{"compound": "InZnSr2", "space_group": "Fm-3m", "system": "V_In migration, path: the easiest", "method": "ML-r2SCAN on a learned potential's paths", "activation energy for migration [eV]": 1.10}
{"compound": "NiFe6GaTi3Ge", "space_group": "P2/m", "system": "V_Ga migration, path: the easiest", "method": "ML-r2SCAN on a learned potential's paths", "activation energy for migration [eV]": 1.73}
{"compound": "Rb2Cd2PoO6", "space_group": "I4/mmm", "system": "Po migration by the vacancy mechanism, charge: 2, path: the easiest", "method": "ML-r2SCAN on a learned potential's paths", "activation energy for migration [eV]": 2.00}
{"compound": "Mg4Sb2O9", "space_group": "P-3c1", "system": "interstitial magnesium diffusion, ion charge: 2, path: the easiest", "method": "ML-r2SCAN on a learned potential's paths", "activation energy for migration [eV]": 2.38}
{"compound": "La2YInSi2Os", "space_group": "Pnma", "system": "interstitial yttrium diffusion, path: the easiest", "method": "ML-r2SCAN on a learned potential's paths", "activation energy for migration [eV]": 0.72}
{"compound": "AlW3", "space_group": "P63/mmc", "system": "V_W migration, path: the easiest", "method": "ML-r2SCAN on a learned potential's paths", "activation energy for migration [eV]": 2.45}
{"compound": "HgZn2Sr3S6", "space_group": "C2/c", "system": "interstitial sulfur diffusion, path: the easiest", "method": "ML-r2SCAN+rVV10 on a learned potential's paths", "activation energy for migration [eV]": 0.66}
{"compound": "CoSrTeO5", "space_group": "C2/c", "system": "interstitial cobalt diffusion, ion charge: 2, path: the easiest", "method": "ML-r2SCAN on a learned potential's paths", "activation energy for migration [eV]": 0.99}
{"compound": "NbCsTeO6", "space_group": "Ima2", "system": "V_Nb migration, ion charge: 3, path: the easiest", "method": "ML-r2SCAN on a learned potential's paths", "activation energy for migration [eV]": 2.70}
{"compound": "ScZn2LiS4", "space_group": "P3m1", "system": "V_Li migration, ion charge: 2, path: the easiest", "method": "ML-r2SCAN on a learned potential's paths", "activation energy for migration [eV]": 0.86}
{"compound": "GaMg2AgSe4", "space_group": "I-42m", "system": "interstitial silver diffusion, ion charge: 1, path: the easiest", "method": "ML-r2SCAN on a learned potential's paths", "activation energy for migration [eV]": 0.20}
{"compound": "zirconium disilicide", "space_group": "Cmcm", "system": "V_Si migration, path: the easiest", "method": "ML-r2SCAN on a learned potential's paths", "activation energy for migration [eV]": 0.32}
{"compound": "ZnLi2AsS4", "space_group": "Pmn21", "system": "interstitial lithium diffusion, ion charge: 1, path: the easiest", "method": "ML-r2SCAN on a learned potential's paths", "activation energy for migration [eV]": 0.30}
{"compound": "Zr5N6", "space_group": "P63/mcm", "system": "V_N migration, path: the easiest", "method": "ML-r2SCAN on a learned potential's paths", "activation energy for migration [eV]": 2.75}
{"compound": "NiSbAsO6", "space_group": "P-31c", "system": "V_Sb migration, ion charge: 2, path: the easiest", "method": "ML-HSE06 on a learned potential's paths", "activation energy for migration [eV]": 2.56}
{"compound": "Na2ZnN4O12", "space_group": "P21/c", "system": "interstitial sodium diffusion, ion charge: 1, path: the easiest", "method": "ML-HSE06 on a learned potential's paths", "activation energy for migration [eV]": 0.45}